Estimates, from a fitted model

# ML-estimated direct gap [electron volts]; ML-estimated mean atomic volume [Å³]; ML-estimated Debye temperature [kelvin]; ML-estimated band gap [eV]
Mn2Os2O7, 0.40 11.11 442 0.62
calcium hafnium nitride (CaHf4N6), 2.26 12.47 473 2.10
indium aluminum mercury selenide (In0.57Al1.43HgSe4), 2.03 26.0 200 2.16
Cu4P3S4, 1.69 17.39 309 1.76
In2O3Rb2Se, 2.84 21.6 227 2.55
sodium europium tin sulfide (Na2Eu3Sn2S8), 2.04 25.3 225 1.87
silver bismuth sulfide (Ag3BiS3), 1.70 22.1 134 1.57
Cu4TiSe3.8O0.2, 1.35 19.34 255 1.19
rubidium bismuth palladium selenide (RbBiPdSe3), 1.18 28.5 155 0.77
C2CoCs2, 1.88 28.1 166 2.06
copper gold chloride (Cu0.85Au0.15Cl), 2.46 20.6 164 2.89
thallium silver indium sulfide (Tl0.8Ag0.2In5S8), 2.49 23.3 226 2.01
CaO24Si7Yb6, 3.25 12.35 496 4.20
strontium samarium selenide (Sr4Sm6Se13), 2.47 28.5 228 2.28
zinc titanium nitride (ZnTiN2), 3.41 11.85 509 2.49
calcium beryllium oxide (CaBeO2), 6.90 11.12 687 7.08